ML-DFT (r2SCAN) gives LaMn2GeP [I4mm] an elastic tensor component C44 of 60.1 GPa. ML-DFT (r2SCAN) predicts that Hf2ZrLa [Cmmm] has an elastic tensor component C44 of 38.3 GPa. ML-DFT (r2SCAN) gives Nb2PdAu [P4/mmm] an elastic tensor component C44 of 124.2 GPa. ML-r²SCAN+U gives CaCr3Ru4O12 [C2/m] an elastic tensor component C44 of 101.9 GPa. ML-DFT (r2SCAN) gives HgRuWO6 [P42nm] an elastic tensor component C44 of 60.2 GPa. ML-DFT (r2SCAN) predicts that La2ScMgO [P4/mmm] has an elastic tensor component C44 of 42.4 GPa. ML-DFT (r2SCAN) gives Y2Co [C2/m] an elastic tensor component C44 of 29.2 GPa. ML-DFT (r2SCAN) predicts that UIrGa [P-62m] has an elastic tensor component C44 of 60.9 GPa. ML-DFT (r2SCAN) gives HfTiMoRh [F-43m] an elastic tensor component C44 of 63.4 GPa. ML-DFT (r2SCAN) predicts that MgZn2Sb3As6 [Cmcm] has an elastic tensor component C44 of 20.9 GPa. ML-DFT (r2SCAN) predicts that LaTiNb3O11 [C2] has an elastic tensor component C44 of 50.7 GPa. ML-DFT (r2SCAN) gives HfZr2Zn3 [P4/mmm] an elastic tensor component C44 of 82.3 GPa. ML-r²SCAN+rVV10 gives PdSiTe4 [Cmc21] an elastic tensor component C44 of 14.5 GPa. ML-DFT (r2SCAN) predicts that Ca2Au3Ag6 [P-62m] has an elastic tensor component C44 of 19.1 GPa. ML-r²SCAN+rVV10 gives Cs3Y2Br9 [R-3c] an elastic tensor component C44 of 7.3 GPa. ML-DFT (r2SCAN) predicts that Bi3Cu4 [Immm] has an elastic tensor component C44 of 13.7 GPa.